* amorphous scandium silicon oxide (Si/(Sc+Si) = 0.32): an ML model of a learned potential dens. 3.36 g/cm3
* La2MgGeO6 in R32, Ge on Mg's site: ML-r²SCAN with HSE06 band edges (remark: further charges may be stable) transition level ε(0/-1) measured from the VBM 5.07 eV
* YAlO3(100) grown on RbCaF3(110): ML-r²SCAN+rVV10 with HSE06 band edges ΔEv (YAlO3 relative to RbCaF3) 2.61 eV
* crystalline Nb3Pt–a-HfO2 interface, with 2 interfacial O atoms per nm²: ML-r²SCAN (remark: a learned potential made the glass; this method failed a lab check) gate electrode EWF 3.97 eV
* Ca3Br4Cl2 in P-1, temperature: 300 K: ML-r²SCAN+rVV10 phonon thermal conductivity of the isotopically pure crystal 1.11 W/(m·K)
* TaRu on a Si(111) substrate, with Zn segregated at the interface: ML-r²SCAN with HSE06 band edges (remark: this method failed a lab check) ΦBn 0.58 eV
* Sr4Al3V11Fe2O30 in P1, (011) surface plane, from the bulk band edges: ML-r²SCAN+U VBM depth below vacuum 4.37 eV
* CsZr2Tl3Cd2Te8 in Cm, temperature: 300: ML-r²SCAN+rVV10 average LTC at 300 K excluding isotope scattering, from r2SCAN Boltzmann transport calculations 0.305 W/(m·K)